Learned estimates of DFT results for known or invented materials (not calculations).

At the ML-r2SCAN meta-GGA level, the (100) surface of CdMnAl4S8 in P222 shows an ionization potential of 6.16 eV.
According to ML-r2SCAN meta-GGA, the (110) surface of FrBaSnTaO6 in F-43m has an ionization potential of 5.82 eV.
At the ML-r²SCAN+rVV10 level, the Y2CaTe4 (110) surface in #74 shows an ionization potential of 5.22 eV.
At the ML-r2SCAN meta-GGA level, the Ti3Sc2N6 (10-1) surface in #12 shows an ionization potential of 4.44 eV.
According to ML-r2SCAN meta-GGA, the SnBe4SrO7 (311) surface in #216 has an ionization potential of 5.43 eV.
According to ML-r2SCAN meta-GGA, the Sn6InZn7Rb3Sb10 (11-20) surface in #161 has an ionization potential of 4.03 eV.
At the ML-r²SCAN+rVV10 level, the (100) surface of CaZn2P2 in I4/mmm shows an ionization potential of 4.15 eV.
At the ML-r2SCAN meta-GGA level, the (010) surface of NaAlGeSiN4 in Pc shows an ionization potential of 4.68 eV.
According to ML-r²SCAN+D4, the (0001) face of diyttrium tritelluride (Y2Te3) in #165 has an ionization potential of 6.22 eV.
According to ML-r2SCAN meta-GGA, the CaSrSe2 (110) surface in #123 has an ionization potential of 4.75 eV.
At the ML-r²SCAN+rVV10 level, the Cd6Se5S (103) surface in #113 shows an ionization potential of 5.98 eV.
According to ML-r2SCAN meta-GGA, the (110) face of disodium tin trioxide (Na2SnO3) in #12 has an ionization potential of 5.09 eV.
At the ML-r2SCAN meta-GGA level, the Mg2BaO3 (10-1) surface in #12 shows an ionization potential of 3.75 eV.
According to ML-r2SCAN meta-GGA, the Al2Be4O7 (041) surface in #20 has an ionization potential of 6.99 eV.
According to ML-r2SCAN meta-GGA, the Al6Mg9Na8SiP16 (-412) surface in #1 has an ionization potential of 4.11 eV.
At the ML-r2SCAN meta-GGA level, the HfGaF7 (20-1) surface in #14 shows an ionization potential of 10.17 eV.